Surrogate-model predictions

According to ML-predicted HSE06, Hf-site W paired with a H interstitial defect (W_Hf–H_i) in HfO2 (hafnium oxide) in Pca2_1 has a binding energy (positive if they attract) (W_Hf(-4) + H_i(-1) → W_Hf–H_i(-5)) of 0.07 eV.
At the ML-HSE06 level, a Sc substitutional paired with a Na interstitial defect (Sc_C–Na_i) in C in Fd-3m shows a binding energy (positive if they attract) (Sc_C(0) + Na_i(+1) → Sc_C–Na_i(+1)) of 1.33 eV.
According to ML-estimated r2SCAN, Br migration by the interstitial mechanism in YOF in R-3m (rhombohedral, charge -1) has a migration barrier of 1.24 eV.
At the ML-predicted HSE06 level, Cr on Si's site next to interstitial N in 4H-SiC in P63mc (remark: shallow levels aren't counted) shows a transition level above valence band (0/-1) of 1.77 eV.
According to ML-estimated r2SCAN, W migration by the interstitial mechanism in GaSb in F-43m (zinc-blende, charge +2) has a migration barrier of 1.02 eV.
At the surrogate HSE06 level, a defect pair of Mn incorporated on the Y sublattice and Mo incorporated on the Y sublattice in cubic yttrium oxide in Ia-3, no. 206 shows a binding energy (positive if they attract) (Mn_Y(0) + Mo_Y(+3) → Mn_Y–Mo_Y(+3)) of 0.47 eV.
According to ML-estimated HSE06, Ga-site Nb paired with Ga-site Zn (Nb_Ga–Zn_Ga) in wurtzite GaN in P6_3mc has a binding energy (positive if they attract) (Nb_Ga(+2) + Zn_Ga(-1) → Nb_Ga–Zn_Ga(+1)) of 1.1 eV.
According to ML-r2SCAN, interstitial Au diffusion in orthorhombic F3Y in Pnma (charge state -1) has a migration barrier of 1.05 eV.
At the ML-estimated HSE06 level, As-site C paired with a N interstitial defect (C_As–N_i) in zinc-blende AsGa in F-43m (remark: shallow levels aren't counted) shows a transition level above valence band (0/-1) of 0.86 eV.
At the surrogate HSE06 level, As on O's site next to interstitial Li in rutile GeO2 in P42/mnm shows a binding energy (positive if they attract) (As_O(+5) + Li_i(+1) → As_O–Li_i(+6)) of -1.13 eV.
At the ML-predicted HSE06 level, O-site F paired with a Ni interstitial defect (F_O–Ni_i) in anatase (O2Ti) (remark: shallow levels aren't counted) shows a transition level above valence band (+3/+2) of 2.27 eV.
At the ML-predicted r2SCAN level, interstitial Ta diffusion in fluorite-type CaF2 in Fm-3m (charge state +3) shows a migration barrier of 2.36 eV.
According to ML-HSE06, As-site F paired with an O interstitial defect (F_As–O_i) in zinc-blende AlAs (remark: shallow levels aren't counted) has a transition level above valence band (0/-2) of 1.94 eV.
At the estimated HSE06 level, N-site P paired with Si-site Ta (P_N–Ta_Si) in beta-N4Si3 (remark: shallow levels aren't counted) shows a transition level above valence band (+3/+2) of 0.22 eV.
At the ML-estimated HSE06 level, Mo-site Ca paired with a S vacancy defect (Ca_Mo–Vac_S) in molybdenite (MoS2) in P6_3/mmc shows a binding energy (positive if they attract) (Fermi level at the conduction band's bottom) of -0.01 eV.
At the surrogate HSE06 level, Hf-site Al paired with Zr-site Ti (Al_Hf–Ti_Zr) in HfZrO4 (hafnium zirconium oxide) in Pc (an ordered alloy) (remark: shallow levels aren't counted) shows a transition level above valence band (-1/-2) of 4.02 eV.